Machine-learning estimates, not calculations

| compound | functional | remark | work of separation W_sep [J/m^2] |
|---|---|---|---|
| ThIr5(0001) grown on BeO(10-10) | surrogate r²SCAN+rVV10 | this method failed a lab check: work of separation | 1.63 |
| Ti3AlN(110) grown on TiPtGe(110) | surrogate r²SCAN+rVV10 | this method failed a lab check: work of separation | 3.97 |
| Cmcm CrB(010) on P213 CoSi(110) | surrogate r²SCAN+rVV10 | - | 3.9 |
| V2B3(010) grown on LaCd(100) | surrogate r²SCAN+rVV10 | - | 2.6 |
| film of Pt(001) on N-ended tungsten carbide-structured TaN(10−12) | surrogate r²SCAN+rVV10 | this method has passed no lab check, and failed one on pairs that react | 2.64 |
| V2B3(010) grown on Li3NbO4(100) | surrogate r²SCAN+rVV10 | this method failed a lab check: work of separation | 3.41 |
| Ni(100) grown on Bi2Ir2O7(111) | surrogate r²SCAN+rVV10 | - | 2.69 |
| ZrN(100) grown on NbAs2(20-1) | surrogate r²SCAN+rVV10 | - | 2.1 |